Please note that all values here are machine-learned estimates of the indicated method's results, not actual calculations or measurements. Some random noise has been added.

In the case of Re (0001) bonded to Hf-ended SrHfO3 (010) with 1.3e15 atoms/cm² of H in between (remark: not checked against measurements), the film-substrate work of separation (including relaxation, with the impurity remaining on the surface where it is more stable) from surrogate DFT-r2SCAN is 0.1 J/m^2.
Within surrogate r2SCAN+rVV10, the relaxed separation energy per unit area for the Ca (001)/Hf-ended HfB2 (0001) boundary decorated with S impurities at 3.2e14 cm⁻² (remark: this method has passed no lab check, and failed one on pairs that react) comes to about 1.8 J/m^2.
Property: separation energy per unit area (after relaxation, impurity kept on the side that minimizes the energy); system: an overlayer of TiN (001) on La-ended La2SiO5 (010) with 9.7 O atoms per square nanometre at the buried interface (remark: not checked against measurements); surrogate DFT-r2SCAN value: 1.2 J/m^2.
In the surrogate DFT-r2SCAN description of the Pd (001)/SnO2 (110) junction incorporating P at 0.55 monolayer coverage (remark: not checked against measurements), the relaxed separation work is about 1.0 J/m^2.
Q: What is the surrogate r2SCAN+rVV10 relaxed work of separation for the Pb (001)/B-ended NbB2 (0001) junction incorporating 5.0 atoms of C per square nanometre (remark: this method has passed no lab check, and failed one on pairs that react)? A: 0.9 J/m^2.
What does surrogate DFT-r2SCAN give for the relaxed separation work (lower of the values for leaving the impurity on the film or on the substrate) of Ag (111) in contact with Ta-ended TaB2 (0001) across an interface containing 2/3 ML of S (remark: not checked against measurements)? 0.7 J/m^2.
[surrogate DFT-r2SCAN] The interfacial work of separation for the Sb (0001)/B-ended ScB2 (11-21) interface after the addition of Zr at an areal density of 5.7 nm^-2 (remark: not checked against measurements) is about 2.0 J/m^2.
As for a layer of Ag (111) on a substrate of Ti2N (101) with Cl at 0.47 monolayer coverage sandwiched between them (remark: this method has passed no lab check, and failed one on pairs that react), the relaxed film-substrate work of separation with surrogate r2SCAN+rVV10 comes out at 0.6 J/m^2.
For a film of RuAl (110) on WC-ended W2C (110) with Si at 0.50 monolayer coverage at the interface (remark: not checked against measurements), the surrogate DFT-r2SCAN work of separation (relaxed, with the impurity staying on whichever surface gives the lower energy) is 3.0 J/m^2.
For the relaxed separation energy per unit area of the TiN (001)/WC-ended W2C (110) interface with 0.33 ML of B (remark: this method has passed no lab check, and failed one on pairs that react), surrogate r2SCAN+rVV10 yields about 2.3 J/m^2.
For the interface between Sn (100) and HfGeO4 (001) containing 2.1 atoms/nm² of F (remark: this method failed a lab check: a work of adhesion's change between two substrates), we find the surrogate r2SCAN+rVV10 relaxed work of adhesion to be about 0.5 J/m^2.
The surrogate r2SCAN+rVV10 functional places the relaxed work of separation (cost per unit area of detaching the film, with the impurity on the more favourable face) for Ba (110) in contact with MgSiN2 (100) across an interface containing 1 ML of H (remark: this method failed its lab check) at 1.6 J/m^2.
The surrogate r2SCAN+rVV10 relaxed film-substrate work of separation for a film of Zn (0001) on Ti-ended Ti2AlC (0001) with Cr at an areal density of 8.9 nm^-2 at the interface (remark: this method has passed no lab check, and failed one on pairs that react) is 3.76 J/m^2.
According to surrogate r2SCAN+rVV10, the relaxed work of separation (impurity left on the energetically preferred surface) for CuPd (110) on RuO2 (100) with 6.2e14 C atoms per square centimetre trapped beneath the film (remark: this method has passed no lab check, and failed one on pairs that react) equals 1.8 J/m^2.
